ML estimates for possibly hypothetical materials

Ba2Zn3Se5 [Pca21] | ML-r2SCAN meta-GGA | electron polaron binding: 25 meV
Mg4B6O12Se [I-43m] | ML-r2SCAN meta-GGA | electron polaron binding: 162 meV
Ga5As3S3 [Pmm2, No. 25] | ML-r2SCAN meta-GGA | electron polaron binding: 9 meV
Sr2TmInSe5 [Cmc21] | ML-r²SCAN+rVV10 and r²SCAN | electron polaron binding: 26 meV
Na3Sb3Te4S2 [Amm2] | ML-r2SCAN meta-GGA | electron polaron binding: 17 meV
CuZn2AlSe4 [I-42m, No. 121] | ML-r2SCAN meta-GGA | electron polaron binding: 11 meV
CdSnSbP [R3, No. 146] | ML-r²SCAN+rVV10 and r²SCAN | electron polaron binding: 1 meV
Cs3RbLi2Cu2Te4 [Pmma] | ML-r²SCAN+rVV10 and r²SCAN | electron polaron binding: 25 meV